Estimates, from a fitted model

Each compound, then its ML-estimated formation enthalpy [eV atom⁻¹]
Mg2Si3: -0.05
BeCr2Te4: -0.42
As1 Pt1: -0.43
Al3 F11 Na2: -3.7
Rb2CsNdCl6 (Fm-3m): -2.4
Au1 Cl1 F2 O2: -0.46
Ru2 Tm1: -0.34
NiZn0.8Cd0.2: -0.22
F6 Fe1 K3: -2.9
Cu1 P3: -0.16
Ca5As9Ga3Sn2: -0.77
Fe0.0315Sb1.0185Te: -0.13
ZnAu2: -0.18
Mn2 O6 Ti1: -2.3
Mn2S: -0.52
Al3Pt0.22Au0.78: -0.39
Ce1 Ga1 Ni4 (P6/mmm, #191): -0.48
Br5 Co1 Sm1: -1.5
Li5 P3: -0.71
Cl1 Gd1 S1: -2.5
Ba1 Co2 O4: -1.9
Ge7 O16 Sr2: -2.2
Al3 Pd1: -0.52
Rb2SnBr4: -1.5